Machine-learning estimates, not calculations

tetragonal Zr2Ni(211)/orthorhombic AlTaO4(010) / ML-predicted r²SCAN+rVV10 (remark: this method failed a lab check: work of separation) / work of separation 2.3 J/m²
D019 Ti3Al(0001)/hexagonal WB2(0001) / ML-predicted r²SCAN+rVV10 / work of separation 6.3 J/m²
R-3m YOF(0001) on Cmcm AgCuS(001) / ML-predicted r²SCAN+rVV10 / work of separation 0.5 J/m²
Mo(110) on Si3N4(0001) (α-silicon nitride structure) / ML-predicted r²SCAN+rVV10 (remark: this method failed its lab check) / work of separation 3.1 J/m²
hexagonal Ru(10-11)/D8m W5Si3(100) / ML-predicted r²SCAN+rVV10 / work of separation 3.9 J/m²
hexagonal Co(10-11)/orthorhombic YGe3(010) / ML-predicted r²SCAN+rVV10 / work of separation 3.7 J/m²
CuPd(110) on BeAl2O4(100) (olivine structure) / ML-predicted r²SCAN+rVV10 (remark: this method failed a lab check: a work of adhesion's change between two substrates) / work of separation 1.6 J/m²
trigonal TiTe2(0001)/hexagonal AuSn(0001) / ML-predicted r²SCAN+rVV10 / work of separation 0.9 J/m²
tetragonal FePt(001)/tetragonal TiSb2(110) / ML-predicted r²SCAN+rVV10 / work of separation 3.5 J/m²
Fm-3m Pb(111) on Pbcn W2C(101) / ML-predicted r²SCAN+rVV10 / work of separation 2.6 J/m²
cubic YIr2(110)/cubic SrSe(100) / ML-predicted r²SCAN+rVV10 (remark: this method failed a lab check: work of separation) / work of separation 1.5 J/m²
cubic ScPtSb(110)/spinel MgSc2S4(110) / ML-predicted r²SCAN+rVV10 / work of separation 0.9 J/m²
P63/mmc WB2(0001) on Pbcn W2C(010) / ML-predicted r²SCAN+rVV10 / work of separation 5.9 J/m²
β-Ta2N(11-2-1)/γ-Ni(110) / ML-predicted r²SCAN+rVV10 / work of separation 4.2 J/m²
V(110) on a C49-structured HfSi2(101) substrate / ML-predicted r²SCAN+rVV10 (remark: this method has passed no lab check, and failed one on pairs that react) / work of separation 3.9 J/m²
full-Heusler Co2FeAl(110)/chalcopyrite CaGeN2(001) / ML-predicted r²SCAN+rVV10 (remark: this method failed a lab check: work of separation) / work of separation 2.6 J/m²
pyrite-type PdAs2(111)/trigonal Ni2In3(0001) / ML-predicted r²SCAN+rVV10 / work of separation 2.3 J/m²
tetragonal Ti5Te4(110)/bct In(001) / ML-predicted r²SCAN+rVV10 / work of separation 0.6 J/m²
Cmc21 BaZnF4(010) on R-3 CaSnO3(10-14) / ML-predicted r²SCAN+rVV10 / work of separation 1.1 J/m²
tetragonal MoO2(001)/cubic Mo3Si(100) / ML-predicted r²SCAN+rVV10 / work of separation 3.4 J/m²
3C-Ag(100)/cubic MgAg(100) / ML-predicted r²SCAN+rVV10 / work of separation 2 J/m²
cubic PdCu3(110)/tetragonal Nb3B2(110) / ML-predicted r²SCAN+rVV10 / work of separation 4.1 J/m²
P-3m1 Ta2C(0001) on Fm-3m Pd(100) / ML-predicted r²SCAN+rVV10 / work of separation 5.9 J/m²
tetragonal Ta4N5(001)/B1 MgO(100) / ML-predicted r²SCAN+rVV10 (remark: this method failed a lab check: work of separation) / work of separation 0.8 J/m²
Zr(0001) on a C(0001) (graphite type) substrate / ML-predicted r²SCAN+rVV10 (remark: this method failed its lab check) / work of separation 1.2 J/m²
Cu(001) on a GeO2(110) (rutile type) substrate / ML-predicted r²SCAN+rVV10 (remark: this method failed a lab check: a work of adhesion's change between two substrates) / work of separation 1.5 J/m²
Fd-3m LaRu2(100) on Pm-3m HoHg(110) / ML-predicted r²SCAN+rVV10 / work of separation 2.9 J/m²
Sc(0001) on a S-terminated 211 MAX-structured Ti2SC(0001) substrate / ML-predicted r²SCAN+rVV10 (remark: this method has passed no lab check, and failed one on pairs that react) / work of separation 3.8 J/m²
tetragonal PbTiO3(100)/cubic Rb2S(110) / ML-predicted r²SCAN+rVV10 / work of separation 1 J/m²
TaN(11-20) (P-6m2)/tetragonal TiAl(001) / ML-predicted r²SCAN+rVV10 / work of separation 4.9 J/m²
trigonal MgI2(01-11)/rhombohedral RbYS2(11-20) / ML-predicted r²SCAN+rVV10 / work of separation 0.5 J/m²
orthorhombic ZrSi(111)/orthorhombic Ni3B(010) / ML-predicted r²SCAN+rVV10 / work of separation 4.3 J/m²